Neural-network predictions for materials that may not exist (not calculations).

Formula & Symmetry & Functional & Result \\
\hline
K$_2$SF$_4$ & #14 & ML-DFT-r2SCAN & hole effective mass m$_p$* 22 mₑ \\
Mg3Mn3C10O21 & P42/ncm & ML-DFT-r2SCAN & hole effective mass m$_p$* 22 mₑ \\
CsMgZnCl$_5$ & #15 & ML-r2SCAN+rVV10 & hole effective mass m$_p$* 4 mₑ \\
Li$_{14}$ZnSi$_4$ & #122 & ML-DFT-r2SCAN & hole effective mass m$_p$* 0.5 mₑ \\
C$_{16}$H$_{10}$F$_2$O$_3$ & #2 & ML-r2SCAN+rVV10 & hole effective mass m$_p$* 9 mₑ \\
Sr$_2$MnAs$_2$ & #36 & ML-DFT-r2SCAN & hole effective mass m$_p$* 1.4 mₑ \\
Rb$_9$Li$_3$Ga$_4$P$_8$ & #72 & ML-DFT-r2SCAN & hole effective mass m$_p$* 2.0 mₑ \\
LiAg2Br3 & I4/mmm & ML-r2SCAN+rVV10 & hole effective mass m$_p$* 1.0 mₑ \\
BaIn$_2$P$_2$ & #194 & ML-DFT-r2SCAN & hole effective mass m$_p$* 0.18 mₑ \\
Sr$_{12}$Sm$_8$TeW$_3$O$_{36}$ & #164 & ML-DFT-r2SCAN & hole effective mass m$_p$* 6 mₑ \\
Tl$_2$TiS$_3$ & #12 & ML-HSE06 + SOC & hole effective mass m$_p$* 0.5 mₑ \\
Mn$_{22}$H$_{26}$O$_6$Se & #1 & ML-r2SCAN+rVV10 & hole effective mass m$_p$* 10 mₑ \\
YLiTe$_2$ & #113 & ML-HSE06 with spin-orbit coupling where it matters, averaged at 300 K, over all directions & avg. m$_h$* at the HSE06 level 0.5 mₑ \\
C$_5$H$_4$O$_2$S$_3$ & #11 & ML-r2SCAN+rVV10 & hole effective mass m$_p$* 4 mₑ \\
Cu$_2$Mo(NH$_3$)$_4$(CN)$_8$ & #43 & ML-r2SCAN+rVV10 & hole effective mass m$_p$* 9 mₑ \\
Ba$_3$Sc$_3$TaSi$_2$O$_{14}$ & #150 & ML-r2SCAN+U & hole effective mass m$_p$* 5 mₑ \\
BiCuZrS$_4$ & #140 & ML-DFT-r2SCAN & hole effective mass m$_p$* 0.7 mₑ \\
Ho(OH)S & P21/m & ML-DFT-r2SCAN & hole effective mass m$_p$* 0.9 mₑ \\
Hg$_2$PdIrF$_8$ & #2 & ML-DFT-r2SCAN & hole effective mass m$_p$* 4 mₑ \\
Rb$_2$SrCeS$_4$ & #10 & ML-r2SCAN+rVV10 & hole effective mass m$_p$* 1.5 mₑ \\
K$_3$Hg$_2$Cl$_7$ & #139 & ML-r2SCAN+rVV10 & hole effective mass m$_p$* 0.9 mₑ \\
Sc$_3$InO$_6$ & #148 & ML-r2SCAN, averaged at 300 K, over all directions & mean hole effective mass m$_h$* 3.2 mₑ \\
LiReF$_6$ & #148 & ML-DFT-r2SCAN & hole effective mass m$_p$* 18 mₑ \\
TiCdCuSi$_2$O$_8$ & #58 & ML-DFT-r2SCAN & hole effective mass m$_p$* 12 mₑ \\